Surrogate-model predictions

Compound  Theory  Remark  Work of separation [J/m²]
V (100) grown on ZrSiO₄ (110)  ML-r²SCAN+rVV10  this method failed a lab check: work of separation  1.9